Surrogate-model predictions

When BaCu2S2 (001) on SrSi6N8 (010) is calculated with estimated r2SCAN+rVV10, the separation work is 1.4 J m-2.
When Fm-3m Al(111) on Pnma SrCaSi(100) is calculated with estimated r2SCAN+rVV10 (remark: this method failed a lab check: work of separation), the separation work is 1.09 J m-2.